# Surrogate-model predictions for real and hypothetical materials

* Fe7Al8 (space group P4/mmm, No. 123), (110)-oriented surface: an ML model of the study of adsorption in HSE06+D4 (starting from r2SCAN's structures) S adsorption energy (HSE06+D4) -2.25 eV